# Values estimated by a neural network (not simulated directly)

When a (10-11) slab of ScB2 in P6/mmm is calculated with ML-RPBE, the RPBE ΔE_ads(*N) is -1.43 eV.

We ran ML-RPBE on the (110) surface of ZnAl2HfAs4 in Pmn21 and found that its RPBE ΔE_ads(*H) is 0.59 eV.

We ran ML-DFT (r2SCAN) on a (110) slab of Mg3Ag6In2 in C2/m and found that its fluorine adsorption energy calculated with the r²SCAN functional is -1.71 eV.

When a (001) slab of CaIn5SiAg4O15 in P2 is calculated with ML-RPBE, the RPBE ΔE_ads(*C) is 3.35 eV.

When a (110) slab of Zn3Sn3As2P4 in I-42d is calculated with ML-RPBE, the DFT-RPBE OOH adsorption energy is 3.30 eV.

We ran ML-RPBE on a (110) slab of Sc2Zn3Ge3 in Pmmm and found that its RPBE ΔE_ads(*H) is 0.04 eV.

We ran an ML model of the study of adsorption in HSE06 (starting from r2SCAN's structures) on a (10-10) slab of BaAg2S2 in P-3m1 and found that its HSE06-calculated hydrogen adsorption energy ΔE_H is 0.75 eV.

We ran ML-RPBE on a (10-12) slab of V2CGa in P6_3/mmc and found that its RPBE ΔE_ads(*N) is -1.60 eV.